Estimates from a network trained on simulations

With ML-RPBE, we obtain for the (101) surface of CaAgSb [Pnma, no. 62] a C adsorption energy (RPBE) of 4.12 eV.